Estimates for ideal, clean interfaces

estimated r2SCAN+rVV10 predicts that P42/mnm MoO2(001) on Im-3m W(100) has an interfacial work of separation of 4.09 J/m^2.
estimated r2SCAN+rVV10 gives scheelite-type zirconium germanate (001) covered by B2 TiTc(100) (remark: this method failed a lab check: work of separation) an interfacial work of separation of 1.85 J/m^2.
estimated r2SCAN+rVV10 gives tetragonal molybdenum dioxide (100) covered by tetragonal copper dialuminide (101) an interfacial work of separation of 1.85 J/m^2.
estimated r2SCAN+rVV10 predicts that C15 LuIr2(110) covered by cubic hafnium nitride (100) has an interfacial work of separation of 3.68 J/m^2.
estimated r2SCAN+rVV10 predicts that Fm-3m HfB12(100) on P63/mmc Mg(10-10) has an interfacial work of separation of 2.74 J/m^2.
estimated r2SCAN+rVV10 gives tetragonal lutetium orthovanadate (110) covered by tetragonal Cs2HgO2(001) an interfacial work of separation of 0.38 J/m^2.
estimated r2SCAN+rVV10 gives Pm-3m TmIn3(100) on P63mc BeO(10-10) (remark: this method failed a lab check: work of separation) an interfacial work of separation of 1.17 J/m^2.
estimated r2SCAN+rVV10 gives cerium(111)/nickel disilicide (111) (remark: this method has passed no lab check, and failed one on pairs that react) an interfacial work of separation of 3.11 J/m^2.
estimated r2SCAN+rVV10 gives Fm-3m DyH2(111) on Fd-3m ScNi2(111) an interfacial work of separation of 2.43 J/m^2.
estimated r2SCAN+rVV10 gives tetragonal Hf5Te4(110) covered by tantalum nitride (10-11) (P-62m) an interfacial work of separation of 1.66 J/m^2.
estimated r2SCAN+rVV10 gives loellingite iron diarsenide (101) covered by tetragonal AlInAs2(100) [zincblende (110)] an interfacial work of separation of 1.37 J/m^2.
estimated r2SCAN+rVV10 gives nickel(001)/tungsten trioxide (−101) (remark: this method failed a lab check: a work of adhesion's change between two substrates) an interfacial work of separation of 1.2 J/m^2.
estimated r2SCAN+rVV10 gives orthorhombic dicalcium stannide (100) covered by hexagonal nickel antimonide (10-10) (remark: this method failed a lab check: work of separation) an interfacial work of separation of 1.52 J/m^2.
estimated r2SCAN+rVV10 gives hexagonal zirconium(0001) covered by hexagonal thulium(10-11) an interfacial work of separation of 2.76 J/m^2.
estimated r2SCAN+rVV10 predicts that P-6m2 MoP(10-11) on Pm-3m LaB6(111) has an interfacial work of separation of 2.2 J/m^2.
estimated r2SCAN+rVV10 gives hexagonal nickel antimonide (0001) covered by cubic PtAl(110) an interfacial work of separation of 3.1 J/m^2.
estimated r2SCAN+rVV10 gives Pm-3m YPt3(100) on Fm-3m Rh2P(111) an interfacial work of separation of 3.17 J/m^2.
estimated r2SCAN+rVV10 predicts that cubic strontium fluoride (110) covered by orthorhombic gold(III) oxide (110) has an interfacial work of separation of 0.98 J/m^2.
estimated r2SCAN+rVV10 gives P-62m Pd2Si(11-21) on Pnnm CrB4(001) an interfacial work of separation of 3.23 J/m^2.
estimated r2SCAN+rVV10 predicts that cubic HfRu(100) covered by δ-NbN(100) has an interfacial work of separation of 5.07 J/m^2.
estimated r2SCAN+rVV10 gives γ′-Cu3Al(021) covered by tetragonal CuMnAs(001) an interfacial work of separation of 3.12 J/m^2.
estimated r2SCAN+rVV10 predicts that Sc(0001) on NiGe(111) (MnP structure) (remark: this method has passed no lab check, and failed one on pairs that react) has an interfacial work of separation of 3.48 J/m^2.
estimated r2SCAN+rVV10 gives fcc platinum(110) covered by cubic nickel monoaluminide (110) an interfacial work of separation of 4.63 J/m^2.
estimated r2SCAN+rVV10 predicts that tetragonal Hf2Ge(211) covered by cubic NiMnSb(100) has an interfacial work of separation of 3.33 J/m^2.
estimated r2SCAN+rVV10 gives Fm-3m Al(111) on Fm-3m SrCl2(111) (remark: this method failed a lab check: work of separation) an interfacial work of separation of 0.29 J/m^2.
estimated r2SCAN+rVV10 predicts that tetragonal tungsten disilicide (001) covered by hexagonal hafnium diboride (10-11) has an interfacial work of separation of 3.45 J/m^2.
estimated r2SCAN+rVV10 gives tantalum(110)/Hf-ended strontium hafnate (010) (remark: this method failed a lab check: a work of adhesion's change between two substrates) an interfacial work of separation of 2.02 J/m^2.
estimated r2SCAN+rVV10 predicts that I4/m Ti4O5(001) on Fm-3m HfC(100) has an interfacial work of separation of 2.26 J/m^2.
estimated r2SCAN+rVV10 predicts that cubic iron(111) covered by orthorhombic Zr2Se(100) has an interfacial work of separation of 2.72 J/m^2.
estimated r2SCAN+rVV10 gives hexagonal tungsten carbide (11-20) covered by cubic TiRu(111) an interfacial work of separation of 4.57 J/m^2.
estimated r2SCAN+rVV10 gives silicon carbide (111)B (F-43m) covered by MAX-phase Ti2AlN(0001) (remark: this method failed a lab check: work of separation) an interfacial work of separation of 6.24 J/m^2.
estimated r2SCAN+rVV10 predicts that hexagonal cadmium selenide (10-10) covered by β-KBiS2(11-20) has an interfacial work of separation of 0.46 J/m^2.